Approximate values: calculated results with some random noise added.

Density functional theory with approximate HSE puts the metastable acceptor level (0/-) below E_c for the Si-O pair (Si_{Y}–O_{i}) in bixbyite yttria (remark: the host may rearrange around Si_Y–O_i(0)) at 3.67 eV.
Question: For P at the Si position (P_{Si}) in beta-silicon nitride, what is the metastable donor level (+/0) below E_c in approximate HSE? Answer: about 1.00 eV.
According to approximate HSE, the metastable acceptor level (0/-) below E_c for the Zn-H pair (Zn_{Al}–H_{i}) in alpha-aluminum oxide equals about 1.5 eV.
Based on approximate HSE, the metastable donor level (+/0) below E_c for a P vacancy (V_{P}) in zinc-blende indium phosphide (F-43m) is estimated at -0.11 eV.
At the approximate HSE level, the metastable acceptor level (0/-) below E_c for the Na-vacancy pair (Na_{Zn}–V_{O}) in wurtzite zinc oxide is 0.6 eV.
For the Mg-Mg pair (Mg_{C}–Mg_{C}) in cubic diamond (carbon), approximate HSE gives the metastable donor level (+/0) below E_c as about 3.88 eV.
For the B-vacancy pair (B_{Si}–V_{N}) in Si2N2O (disilicon dinitride oxide) (Cmc2_1) (remark: B_Si–v_N(+2) can rearrange into a lower defect; B_Si–v_N can rearrange into a lower defect), we find the approximate HSE metastable double donor level (2+/+) below E_c to be 5.2 eV.
